Surrogate-model predictions

- cubic LaS(100)/PbFCl-type NdOCl(001) junction: surrogate r2SCAN+rVV10 (remark: this method failed a lab check: work of separation) work per unit area to separate the interface into two free surfaces 0.9 J/m²
- tetragonal Ni3P(100)/orthorhombic As2O5(100) junction: surrogate r2SCAN+rVV10 (remark: this method failed a lab check: work of separation) work per unit area to separate the interface into two free surfaces 2.3 J/m²
- cubic Ir(100)/orthorhombic Cu3Sn(021) junction: surrogate r2SCAN+rVV10 work per unit area to separate the interface into two free surfaces 3.9 J/m²
- hexagonal ZrB2(10-11)/cubic LaS(100) junction: surrogate r2SCAN+rVV10 work per unit area to separate the interface into two free surfaces 1.7 J/m²